Rough figures, taken from calculations and perturbed at random.

For reference, the approximate HSE06 + SOC conduction band offset of Hg0.125Cd0.875Te with respect to CdSe0.125Te0.875 for CdSe0.125Te0.875/Hg0.125Cd0.875Te on CdTe(001) is about -0.15 eV.
Next is InAs1−xSbx (x = 0.4375)/indium arsenide, strained to InP0.4375Sb0.5625 (001) (remark: a layer has next to no gap), where approximate HSE06 + SOC puts the conduction band offset of InAs with respect to InAs0.5625Sb0.4375 at about -0.11 eV.
What does approximate HSE06 + SOC give for the conduction band offset of GaN with respect to In0.0625Al0.3125Ga0.625N of In0.0625Al0.3125Ga0.625N/gallium nitride, strained to GaN (0001)? about -0.38 eV.
Within the approximate HSE06 + SOC approximation, the conduction band offset of Ge0.875Sn0.125 with respect to Al0.875Ga0.125As for AlxGa1−xAs (x = 0.875)/Ge1−xSnx (x = 0.125), strained to Ge (110) (remark: this method failed a lab check: barrier for electrons) takes the value about -0.44 eV.
[approximate HSE06 + SOC] The conduction band offset of CdS0.875Se0.125 with respect to GaAs0.5Sb0.5 for GaAs1−xSbx (x = 0.5)/CdS1−xSex (x = 0.125), strained to InP (110) (remark: this method failed a lab check: barrier for electrons) is about -0.41 eV.
Method: approximate HSE06 + SOC; property: conduction band offset of AlAs0.625P0.375 with respect to Al0.8125Ga0.1875As; structure: AlxGa1−xAs (x = 0.8125)/AlAs1−xPx (x = 0.375), strained to GaAs (110); value: -0.1 eV.
The approximate HSE06 + SOC functional places the conduction band offset of In0.1875Ga0.8125N with respect to Al0.875Ga0.125N for AlxGa1−xN (x = 0.875)/InxGa1−xN (x = 0.1875), strained to GaN (0001) at about -1.8 eV.
In this work, the conduction band offset of Al0.9375Ga0.0625As with respect to In0.4375Al0.5625P for InxAl1−xP (x = 0.4375)/AlxGa1−xAs (x = 0.9375), strained to AlAs0.5625P0.4375 (110) at the approximate HSE06 + SOC level is about 0.02 eV.
Based on approximate HSE06 + SOC, the conduction band offset of Hg0.375Zn0.5Cd0.125S with respect to ZnSe for ZnSe/Hg0.375Zn0.5Cd0.125S on GaAs(001) is estimated at -0.86 eV.
Question: For Al0.625Ga0.375As0.625P0.375/AlAs1−xPx (x = 0.3125), strained to AlAs (001), what is the conduction band offset of AlAs0.6875P0.3125 with respect to Al0.625Ga0.375As0.625P0.375 in approximate HSE06 + SOC? Answer: about -0.03 eV.
The approximate HSE06 + SOC conduction band offset of In0.5Al0.3125Ga0.1875P with respect to In0.0625Ga0.9375P0.5625Sb0.4375 for In0.0625Ga0.9375P0.5625Sb0.4375/In0.5Al0.3125Ga0.1875P on GaAs(001) is about -0.05 eV.
Property: conduction band offset of In0.9375Ga0.0625Sb with respect to In0.6875Ga0.3125Sb; system: In0.6875Ga0.3125Sb/In0.9375Ga0.0625Sb on In0.9375Ga0.0625Sb(001) (remark: a layer has next to no gap); approximate HSE06 + SOC value: -0.02 eV.
Checked the approximate dielectric-dependent hybrid + SOC conduction band offset of SrHf0.25Ge0.75O3 with respect to NaTaO3 for NaTaO3/SrHf0.25Ge0.75O3 on LSAT(001) (remark: this method failed a lab check: barrier for electrons) and got about 0.76 eV.
The predicted conduction band offset of Hg0.25Zn0.75Te with respect to Hg0.5Mg0.5Se for Hg0.5Mg0.5Se/Hg0.25Zn0.75Te on ZnTe(001), using approximate HSE06 + SOC, is about 0.76 eV.
Based on approximate HSE06 + SOC, the conduction band offset of Si0.46875Ge0.53125 with respect to Si0.09375Ge0.90625 for Si1−xGex (x = 0.90625)/Si1−xGex (x = 0.53125), strained to Ge (110) is estimated at 0.33 eV.
Approximate HSE06 + SOC puts the conduction band offset of Hg0.0625Mg0.9375S0.8125Se0.1875 with respect to Zn0.875Cd0.125Se for Zn0.875Cd0.125Se/Hg0.0625Mg0.9375S0.8125Se0.1875 on GaAs(001) at 0.65 eV.
